Surrogate-model predictions

When copper at an interstitial site paired with zirconium at the gallium position (Cu$_{i}$–Zr$_{Ga}$) in monoclinic gallium(III) oxide is calculated with ML-predicted HSE06, the association energy (energy released on pairing) for Fermi level in the middle of the gap is -0.26 eV.
When niobium at the boron position paired with carbon at the boron position (Nb$_{B}$–C$_{B}$) in h-boron nitride [P6$_{3}$/mmc] is calculated with ML-HSE06, the association energy (energy released on pairing) for Fermi level at the conduction band minimum is 1.14 eV.
When W$_{i}$ diffusion in bulk 2H-molybdenum disulphide (+2 charge state) is calculated with ML-HSE06, the migration barrier is 1.36 eV.
We ran ML-HSE06 on selenium at the sulfur position paired with phosphorus at the tungsten position (Se$_{S}$–P$_{W}$) in 2H-tungsten disulphide [P6$_{3}$/mmc] and found that its association energy (energy released on pairing) for (P$_{W}$–Se$_{S}$) (q = -1) from P$_{W}$ (q = -1) + Se$_{S}$ (q = 0) is 0 eV.
We ran estimated HSE06 on vacancy-assisted diffusion of substitutional bromine on oxygen sites in garnet Y$_{3}$Al$_{5}$O$_{12}$ (+1 charge state) and found that its migration barrier is 3.67 eV.
We ran ML-estimated HSE06 on beryllium at an interstitial site paired with sulfur on a lattice site (Be$_{i}$–S$_{C}$) in C (carbon) [Fd$\bar{3}$m] and found that its association energy (energy released on pairing) for neutral defects is 1.63 eV.
When F on O's site next to Lu on Hf's site in HfO2 [Pca21] is calculated with surrogate HSE06, the association energy (energy released on pairing) for (F$_{O}$–Lu$_{Hf}$) (q = 0) from F$_{O}$ (q = +1) + Lu$_{Hf}$ (q = -1) is 0.42 eV.
When hydrogen at an interstitial site paired with titanium at the silicon position (H$_{i}$–Ti$_{Si}$) in sinoite (disilicon dinitride oxide) is calculated with ML-HSE06, the association energy (energy released on pairing) for Fermi level in the middle of the gap is 0.37 eV.
We ran surrogate HSE06 on Cu migration by the interstitial mechanism in MgO [Fm-3m] (rock-salt, charge -1) and found that its migration barrier is 0.8 eV.
When Al on Si's site next to Ba on Si's site in diamond cubic Si [Fd-3m] is calculated with estimated HSE06 (remark: shallow levels aren't counted), the acceptor ionization energy (1−/0) is 0.75 eV.
When Ca on Y's site next to interstitial Na in cubic Y2O3 [Ia-3] is calculated with ML-estimated HSE06, the association energy (energy released on pairing) for neutral defects is 5.28 eV.
We ran ML-HSE06 on B on Cd's site next to Zr on Cd's site in zinc-blende CdTe [F-43m] (remark: shallow levels aren't counted) and found that its (1+/3+) level relative to the valence band maximum is 1.15 eV.